Values estimated by a neural network for real and hypothetical materials

Ga3YN4 in #156, (11-22) slab by ML-r²SCAN+rVV10 → E_vac − E_VBM 4.33 eV
Y2Mg2Al4ZnPd9 in P-31c by ML-r²SCAN → modulus of elasticity in shear 39.4 GPa
Cr2NiSe4 in #12 by ML-HSE → ΔHf -0.75 eV per atom
W2LuK2BrO8 in #129 by ML-r²SCAN → ΔHf -2.56 eV per atom